At the ML-r2SCAN shifted to the HSE06 gap + SOC level, NaIBr4 in No. 15 shows a predicted absorption onset relative to the band gap of 0.079 eV.